Estimated by a model fitted to DFT

compound & theory & remark & interfacial work of separation [J m-2] \\
\hline
P63/mcm Ta5N6(10-10) on Pm-3m HfRu(100) & ML-predicted r2SCAN+rVV10 & - & 4.35 \\
cubic Laves phase YPt2 (110) grown on cubic SiGe (110) & ML-predicted r2SCAN+rVV10 & this method failed a lab check: work of separation & 2.69 \\
ilmenite-structured magnesium titanate (10−14)/Al3Sc (111) interface & ML-predicted r2SCAN+rVV10 & this method failed a lab check: a work of adhesion's change between two substrates & 1.17 \\
L-Mg2NF (001) grown on tetragonal iron(II) fluoride (001) & ML-predicted r2SCAN+rVV10 & - & 1.32 \\
tetragonal tantalum phosphide (001) grown on α-W (110) & ML-predicted r2SCAN+rVV10 & - & 5.76 \\
cubic silicon (110) grown on orthorhombic lanthanum chromite (001) & ML-predicted r2SCAN+rVV10 & - & 2.26 \\
orthorhombic Pt2Ge3 (201) grown on rhombohedral ScAlCO (01-12) & ML-predicted r2SCAN+rVV10 & this method failed a lab check: work of separation & 1.87 \\
bcc niobium (110) grown on cubic silicon (100) & ML-predicted r2SCAN+rVV10 & this method failed a lab check: work of separation & 3.7 \\
cubic titanium carbide (100) grown on hexagonal Ta2AlC (0001) & ML-predicted r2SCAN+rVV10 & - & 4.42 \\
hexagonal chromium aluminum carbide (0001) grown on ε-GaSe (0001) & ML-predicted r2SCAN+rVV10 & this method failed a lab check: work of separation & 1.42 \\
tetragonal tungsten disilicide (110) grown on cubic FeCo (110) & ML-predicted r2SCAN+rVV10 & - & 4.48 \\
face-centered cubic silver (111) grown on orthorhombic Ru5Si3 (010) & ML-predicted r2SCAN+rVV10 & - & 2.55 \\